Machine-learning estimates, not calculations

Crystal & Symmetry & Case & Functional & Result \\
\hline
rutile GeO$_{2}$ & - & $\mathrm{Mg_{Ge}}$-$\mathrm{Mn_{Ge}}$ associate & ML-estimated DFT-HSE06 & binding energy (isolated defects minus complex) for $\mathrm{Mg_{Ge}}^{0}$ + $\mathrm{Mn_{Ge}}^{+}$ ⇌ ($\mathrm{Mg_{Ge}}$–$\mathrm{Mn_{Ge}}$)$^{+}$ 1.07 eV \\
monoclinic Ga$_{2}$O$_{3}$ & - & $\mathrm{Sn_{Ga}}$-$\mathrm{Ta_{Ga}}$ associate & surrogate DFT-HSE06 & binding energy (isolated defects minus complex) for Fermi level in the middle of the gap -0.68 eV \\
rutile SnO$_{2}$ & No. 136 & $\mathrm{As_{Sn}}$-$\mathrm{Co_{i}}$ associate & ML-estimated DFT-HSE06 & binding energy (isolated defects minus complex) for $\mathrm{As_{Sn}}^{+}$ + $\mathrm{Co_{i}}^{+}$ + e⁻ ⇌ ($\mathrm{As_{Sn}}$–$\mathrm{Co_{i}}$)$^{+}$ 0.94 eV \\
bixbyite In2O3 & Ia-3 & Na on In's site next to interstitial F & ML-estimated DFT-HSE06 & binding energy (isolated defects minus complex) for $\mathrm{Na_{In}}^{-}$ + $\mathrm{F_{i}}^{-}$ ⇌ ($\mathrm{Na_{In}}$–$\mathrm{F_{i}}$)$^{2-}$ 0.66 eV \\
monoclinic HfO$_{2}$ & No. 14 & $\mathrm{Si_{O}}$-$\mathrm{Na_{i}}$ associate & surrogate DFT-HSE06 & binding energy (isolated defects minus complex) for $\mathrm{Si_{O}}^{2+}$ + $\mathrm{Na_{i}}^{+}$ ⇌ ($\mathrm{Si_{O}}$–$\mathrm{Na_{i}}$)$^{3+}$ -0.01 eV \\
GaN & - & $\mathrm{P_{N}}$-$\mathrm{Ni_{i}}$ associate & ML-predicted DFT-HSE06 & binding energy (isolated defects minus complex) for $\mathrm{P_{N}}^{0}$ + $\mathrm{Ni_{i}}^{+}$ ⇌ ($\mathrm{P_{N}}$–$\mathrm{Ni_{i}}$)$^{+}$ 0.26 eV \\
zircon (ZrSiO$_{4}$) & - & $\mathrm{La_{Zr}}$-$\mathrm{K_{i}}$ associate & ML-DFT-HSE06 & binding energy (isolated defects minus complex) for neutral defects 6.24 eV \\
α-Al2O3 & R-3c & Cl on O's site next to Ge on Al's site & ML-predicted DFT-HSE06 & binding energy (isolated defects minus complex) for Fermi level in the middle of the gap -0.36 eV \\
Si & - & $\mathrm{N_{i}}$-$\mathrm{Ni_{i}}$ associate & ML-DFT-HSE06 & binding energy (isolated defects minus complex) for Fermi level at the conduction band minimum 0.86 eV \\
monoclinic ZrO2 & P21/c & Al on Zr's site next to Ga on O's site & ML-predicted DFT-HSE06 & binding energy (isolated defects minus complex) for $\mathrm{Al_{Zr}}^{-}$ + $\mathrm{Ga_{O}}^{3+}$ ⇌ ($\mathrm{Al_{Zr}}$–$\mathrm{Ga_{O}}$)$^{2+}$ 2.75 eV \\
C & Fd-3m & Si on C's site next to interstitial C & ML-DFT-HSE06 & binding energy (isolated defects minus complex) for neutral defects 1.21 eV \\
zinc-blende BN & - & $\mathrm{Se_{N}}$-$\mathrm{H_{i}}$ associate & ML-predicted DFT-HSE06 & binding energy (isolated defects minus complex) for $\mathrm{Se_{N}}^{+}$ + $\mathrm{H_{i}}^{+}$ ⇌ ($\mathrm{Se_{N}}$–$\mathrm{H_{i}}$)$^{2+}$ -0.72 eV \\
CdTe & - & $\mathrm{Sn_{Cd}}$-$\mathrm{Sn_{Cd}}$ associate & estimated DFT-HSE06 & binding energy (isolated defects minus complex) for $\mathrm{Sn_{Cd}}^{0}$ + $\mathrm{Sn_{Cd}}^{2+}$ ⇌ ($\mathrm{Sn_{Cd}}$–$\mathrm{Sn_{Cd}}$)$^{2+}$ 0.29 eV \\
zinc-blende InP & F-43m & Ga on In's site next to interstitial Mn & ML-estimated DFT-HSE06 & binding energy (isolated defects minus complex) for neutral defects 0.13 eV \\
β-SiC & - & $\mathrm{Ba_{C}}$-$\mathrm{Cu_{i}}$ associate & ML-DFT-HSE06 & binding energy (isolated defects minus complex) for Fermi level at the conduction band minimum 1.25 eV \\
GaAs & - & $\mathrm{As_{Ga}}$-$\mathrm{Fe_{Ga}}$ associate & ML-estimated DFT-HSE06 & binding energy (isolated defects minus complex) for Fermi level at the valence band maximum 0.11 eV \\
quartz (SiO$_{2}$) & No. 154 & O-site C next to vanadium in an interstitial position & estimated DFT-HSE06 & binding energy (isolated defects minus complex) for $\mathrm{C_{O}}^{2+}$ + $\mathrm{vanadium_{i}}^{2+}$ ⇌ ($\mathrm{C_{O}}$–$\mathrm{vanadium_{i}}$)$^{4+}$ -1.59 eV \\
rhombohedral perovskite LaAlO$_{3}$ & - & $\mathrm{V_{Al}}$-$\mathrm{V_{Al}}$ associate & ML-DFT-HSE06 & binding energy (isolated defects minus complex) for $\mathrm{V_{Al}}^{3-}$ + $\mathrm{V_{Al}}^{-}$ ⇌ ($\mathrm{V_{Al}}$–$\mathrm{V_{Al}}$)$^{4-}$ 0.05 eV \\
hexagonal La$_{2}$O$_{3}$ & - & $\mathrm{P_{La}}$-$\mathrm{N_{i}}$ associate & ML-DFT-HSE06 & binding energy (isolated defects minus complex) for $\mathrm{P_{La}}^{2+}$ + $\mathrm{N_{i}}^{2+}$ ⇌ ($\mathrm{P_{La}}$–$\mathrm{N_{i}}$)$^{4+}$ 0.51 eV \\
InGaZnO$_{4}$ & No. 10 & $\mathrm{Si_{Ga}}$-$\mathrm{Cr_{i}}$ associate, an ordered alloy & ML-DFT-HSE06 & binding energy (isolated defects minus complex) for $\mathrm{Si_{Ga}}^{+}$ + $\mathrm{Cr_{i}}^{+}$ ⇌ ($\mathrm{Si_{Ga}}$–$\mathrm{Cr_{i}}$)$^{2+}$ -0.24 eV \\
zinc-blende Si$_{0.5}$Ge$_{0.5}$ & - & $\mathrm{Pt_{Si}}$-$\mathrm{Co_{i}}$ associate, an ordered alloy & ML-estimated DFT-HSE06 & binding energy (isolated defects minus complex) for $\mathrm{Pt_{Si}}^{-}$ + $\mathrm{Co_{i}}^{0}$ ⇌ ($\mathrm{Pt_{Si}}$–$\mathrm{Co_{i}}$)$^{-}$ 1.04 eV \\
wurtzite AlN & P63mc & Se on N's site next to interstitial Li & ML-DFT-HSE06 & binding energy (isolated defects minus complex) for neutral defects 1.29 eV \\
CuAu-I ordered InGaAs2 & P-4m2 & Na on Ga's site next to Y on Ga's site, an ordered alloy & ML-estimated DFT-HSE06 & binding energy (isolated defects minus complex) for Fermi level in the middle of the gap -0.07 eV \\
cuprite (Cu$_{2}$O) & - & $\mathrm{Zn_{Cu}}$-$\mathrm{Cr_{i}}$ associate & ML-DFT-HSE06 & binding energy (isolated defects minus complex) for Fermi level in the middle of the gap 0.19 eV \\
2H-WSe$_{2}$ & - & $\mathrm{Mg_{W}}$-$\mathrm{Si_{W}}$ associate & ML-predicted DFT-HSE06 & binding energy (isolated defects minus complex) for $\mathrm{Mg_{W}}^{-}$ + $\mathrm{Si_{W}}^{0}$ ⇌ ($\mathrm{Mg_{W}}$–$\mathrm{Si_{W}}$)$^{-}$ 0.64 eV \\
Ge & - & $\mathrm{Se_{Ge}}$-$\mathrm{Li_{i}}$ associate & ML-estimated DFT-HSE06 & binding energy (isolated defects minus complex) for Fermi level in the middle of the gap -0.55 eV \\
cubic CaF$_{2}$ & - & $\mathrm{In_{Ca}}$-$\mathrm{Si_{Ca}}$ associate & ML-estimated DFT-HSE06 & binding energy (isolated defects minus complex) for $\mathrm{In_{Ca}}^{+}$ + $\mathrm{Si_{Ca}}^{0}$ ⇌ ($\mathrm{In_{Ca}}$–$\mathrm{Si_{Ca}}$)$^{+}$ 0.58 eV \\
2H-MoS$_{2}$ & No. 194 & $\mathrm{Al_{Mo}}$-$\mathrm{Ni_{Mo}}$ associate & estimated DFT-HSE06 & binding energy (isolated defects minus complex) for neutral defects 0.26 eV \\
cubic Sc2O3 & Ia-3 & Mn on Sc's site next to Si on Sc's site & ML-predicted DFT-HSE06 & binding energy (isolated defects minus complex) for neutral defects 2.78 eV \\
ceria (CeO2) & Fm-3m & Al on Ce's site next to interstitial Fe & surrogate DFT-HSE06 & binding energy (isolated defects minus complex) for $\mathrm{Al_{Ce}}^{-}$ + $\mathrm{Fe_{i}}^{+}$ ⇌ ($\mathrm{Al_{Ce}}$–$\mathrm{Fe_{i}}$)$^{0}$ 1.16 eV \\
MgO & - & $\mathrm{Zn_{Mg}}$-$\mathrm{Na_{i}}$ associate & ML-estimated DFT-HSE06 & binding energy (isolated defects minus complex) for $\mathrm{Zn_{Mg}}^{-}$ + $\mathrm{Na_{i}}^{+}$ + e⁻ ⇌ ($\mathrm{Zn_{Mg}}$–$\mathrm{Na_{i}}$)$^{-}$ 0.98 eV \\
beta-Si$_{3}$N$_{4}$ & - & $\mathrm{Li_{Si}}$-$\mathrm{Zr_{Si}}$ associate & surrogate DFT-HSE06 & binding energy (isolated defects minus complex) for Fermi level at the valence band maximum 0.8 eV \\